# ML estimates for materials that may not exist

Sc2AlFe4Co4B in Pm-3m by ML-r2SCAN meta-GGA -> formation energy -0.14 eV/atom
SrReO4I in Pmn21 by ML-HSE06 hybrid DFT -> electronic permittivity 3.36
K(110) in contact with ZrO2-terminated cubic perovskite-structured BaZrO3(001) by ML-r²SCAN+rVV10 (remark: this method failed a lab check) -> work of separation 0.61 J/m²
W4COs2 in Pbam by ML-r2SCAN meta-GGA -> predicted band gap 0.00 eV
Ti2Fe2AsPO10 in Cm by ML-r2SCAN meta-GGA -> predicted band gap 0.54 eV
BaCuMgF6 in P-31c by ML-r2SCAN meta-GGA (remark: without LO-TO splitting) -> highest zone-center phonon frequency 517 cm-1
Ge20Sb32Se36Te12 glass by ML-r²SCAN+D3 (remark: a learned potential made the glass) -> predicted gap without tail states 1.18 eV
ZnNbO3F in P-1, T = 300 K by ML-r2SCAN meta-GGA -> isotopically pure lattice thermal conductivity 3.21 W/(m K)
CoCr2O4(100)/tetragonal BaTiO3(100) by ML-r²SCAN+rVV10 with HSE06 band edges -> valence offset (film less substrate) 0.22 eV
Fm-3m KI(100) on Im-3m W(111) by ML-r²SCAN+rVV10 (remark: this method failed a lab check) -> work of separation 0.80 J/m²
junction between SrHf0.75Zr0.25O3 and KNbO3, (001) orientation, at the in-plane lattice constant of BaSn0.5Ge0.5O3 by an ML model of a dielectric-dependent hybrid+SOC (remark: this method failed a lab check) -> hole barrier from the first layer into the second -0.50 eV
Na4CoIr3S8 in R-3m, at 300 K by ML-r2SCAN meta-GGA -> isotopically pure lattice thermal conductivity 7.9 W/(m K)
LuIn6P3S3O27 in Cc by ML-r2SCAN meta-GGA -> shear modulus 45.0 GPa
HfGe2(001) on a SrMg2Bi2(10-11) substrate by ML-r²SCAN+rVV10 with HSE06 band edges (remark: this method failed a lab check) -> electron barrier 0.85 eV
cerium bismuth oxide CeBi6O12 in P-1 by ML-r²SCAN and HSE06 -> electronic permittivity 5.56
Tl2EuP4O12 in P-1 by ML-r2SCAN meta-GGA -> mean electron effective mass 0.75 m_e
a-ZrO2 covered by crystalline HfN, with 4.5 interfacial O atoms per nm² by ML-r2SCAN meta-GGA (remark: a learned potential made the glass; this method failed a lab check) -> effective work function 3.67 eV
Mo5N76P19 glass by ML-r2SCAN meta-GGA (remark: a learned potential made the glass) -> density 3.41 g/cm³
thallium lanthanum titanium oxide Tl2La2Ti3O10 in I4/mmm by ML-HSE06 hybrid DFT -> predicted band gap 2.76 eV
CuInZrSe3 in Cmcm, Co on Zr's site, in the growth that favours it most by ML-r²SCAN with HSE06 band edges (remark: further charges may be stable) -> formation energy with Fermi level in mid gap 1.15 eV
K2YP2S6 in C2/c by ML-r²SCAN+rVV10 -> hole mass 2.54 m_e
magnesium gallium oxide Mg3Ga2O4 in C2/m by ML-r2SCAN meta-GGA -> bulk modulus 114 GPa
intermetallic Sc6FeBi2 in P-62m, (11-20) slab by ML-r2SCAN meta-GGA -> surface energy 0.99 J/m2
lead sulfide PbS2 in I4/mcm by ML-r2SCAN meta-GGA (remark: without LO-TO splitting) -> highest zone-center phonon frequency 477 cm-1
Bi3Cu on amorphous Al2O3 by ML-r2SCAN meta-GGA (remark: a learned potential made the glass) -> unrelaxed work of separation 0.18 J/m²
amorphous Hf0.9Sr0.1O1.9 on Ge7Sn by ML-r²SCAN with hybrid band edges (remark: a learned potential made the glass; this method failed a lab check) -> electron barrier 3.17 eV
Sc3SbO2 in Cmcm by ML-r²SCAN+rVV10 -> shear modulus 52 GPa
NiSi(001)/LaCuO2(01-12) interface by ML-r²SCAN+rVV10 (remark: this method failed a lab check) -> work of separation 1.66 J/m²
PtO(PO4) in P63/mmc by ML-r2SCAN meta-GGA -> phonon-limited resistivity at 300 K 40.3 μΩ cm
ordered Ta0.5Nb0.5W in F-43m, Ta_Nb + Nb_Ta antisite pair, charge: 0 by ML-r2SCAN meta-GGA -> energy to exchange two nearby atoms -0.18 eV
Ba5Li7Si7Bi13 in Pnma, T = 300 K by ML-r²SCAN+rVV10 -> isotopically pure lattice thermal conductivity 0.61 W/(m K)
intermetallic MgZn2Rh4Au in Pmmn by ML-r2SCAN meta-GGA -> phonon-limited resistivity at 300 K 13.0 μΩ cm